# Approximate values from a learned model

- Sn3Ge2Te10 (#129): ML-r2SCAN+rVV10 shifted to the HSE06 gap onset of direct absorption at 1 per μm 0.90 eV
- BaNi2V2O8 (#148): ML-r2SCAN+U shifted to the HSE06 gap onset of direct absorption at 1 per μm 4.39 eV
- Ti3Ni3As6SeO26 (P-1): ML-r2SCAN+U shifted to the HSE06 gap onset of direct absorption at 1 per μm 3.87 eV
- CHCsP4O (#14): ML-r2SCAN+rVV10 shifted to the HSE06 gap onset of direct absorption at 1 per μm 2.93 eV